Machine-learning estimates for materials that may not exist (not calculations):

We ran ML-DFT-r2SCAN on BIr2Mg7Rh6Zn2 in Cm and found that its R(633 nm) is 56.1 %. We ran ML-DFT-r2SCAN on GaOs2 in Pnma and found that its elastic modulus (E) is 314 GPa. We ran ML-r2SCAN shifted to the HSE06 gap on Na2O4Te in F23 and found that its coefficient of direct absorption for 589 nm light is 0.0 per μm. We ran ML-r2SCAN+U on Cu7F10Ni2O16P4Zn4 in P-1 and found that its negative ratio of transverse to axial strain is 0.330. When H at an interstitial site (H_i) in GeMg2N4Si in Pmn21 is calculated with ML-r2SCAN, against HSE06's band edges, the energy separation between the deepest defect level and the nearest band edge is 0.96 eV. When Al2CdS4 in I-4 is calculated with ML-DFT-r2SCAN, the vib. free energy (600 K) is -105 meV per atom. When Ni5SSr in P4/mmm is calculated with ML-DFT-r2SCAN, the elastic constant C11 is 176 GPa. When CuHfNbPd in P4mm is calculated with ML-DFT-r2SCAN, the lowest plasma frequency ωp is 3.84 eV. When the (210) surface of Rb2LiF3 in Pnma is calculated with ML-r2SCAN+rVV10, the filled surface-state level above Ev is 0.424 eV. When H2I2LaN in Cmcm is calculated with ML-r2SCAN shifted to the HSE06 gap+SOC, the real refractive index (589 nm) is 2.15. We ran ML-DFT-r2SCAN on BaGa4O7 in C2/c and found that its birefringence is 0.039. We ran ML-r2SCAN+SOC on LiBe2NOF6 in P3121 and found that its conduction-band spin splitting is 0.0 meV. When Mn2NiSi3 in P212121 is calculated with ML-DFT-r2SCAN, the E_coh is 4.52 eV atom⁻¹. We ran ML-DFT-r2SCAN on AlN2V4 in Cmcm and found that its magnetic moment is 0.000 Bohr magnetons per atom. When CuGaSr2Zn6 in R-3m is calculated with ML-DFT-r2SCAN, the R(650 nm) is 64.3 %. We ran ML-DFT-r2SCAN on Th3InPtSeS3 in P1 and found that its T_lum (film thickness 10 nm) is 49.2 %.